## crystalline Ta3NbN4 on amorphous HfO2 with 4.5 O/nm² between them
ML-r²SCAN results
remark: a learned potential made the glass
unrelaxed work of separation: 4.82 J/m²

## Al2O3/PdRu interface
ML-r²SCAN results
remark: a learned potential made the glass
unrelaxed work of separation: 1.07 J/m²

## BeRu on amorphous ZrO2
ML-r²SCAN results
remark: a learned potential made the glass
unrelaxed work of separation: 3.01 J/m²

## WPt on amorphous HfO2
ML-r²SCAN results
remark: a learned potential made the glass
unrelaxed work of separation: 2.35 J/m²

## crystalline GaW on amorphous SiO2
ML-r²SCAN results
remark: a learned potential made the glass
unrelaxed work of separation: 0.45 J/m²

## Be3Y on amorphous HfO2
ML-r²SCAN results
remark: a learned potential made the glass
unrelaxed work of separation: 3.30 J/m²

## Sr3Sc on amorphous Al2O3
ML-r²SCAN results
remark: a learned potential made the glass
unrelaxed work of separation: 2.87 J/m²

## HfO2/crystalline MoW interface
ML-r²SCAN results
remark: a learned potential made the glass
unrelaxed work of separation: 2.62 J/m²

## Al2O3/crystalline Ta3TiN4 interface, interfacial oxygen 4.5 nm⁻²
ML-r²SCAN results
remark: a learned potential made the glass
unrelaxed work of separation: 3.98 J/m²

## ZrO2/Ca3Ti interface
ML-r²SCAN results
remark: a learned potential made the glass
unrelaxed work of separation: 3.68 J/m²

## HfO2/crystalline VAlC2 interface
ML-r²SCAN results
remark: a learned potential made the glass
unrelaxed work of separation: 2.85 J/m²

## largely disordered RhZr on amorphous HfO2 with 7 O/nm² between them
ML-r²SCAN results
remark: a learned potential made the glass
unrelaxed work of separation: 3.84 J/m²